At the ML-r2SCAN with HSE06 band edges level, Se on Zn's site in ZnAl2Se4 (space group Fd-3m) (remark: further charges may be stable) shows a (0/−1) charge transition level above the VBM of 1.85 eV.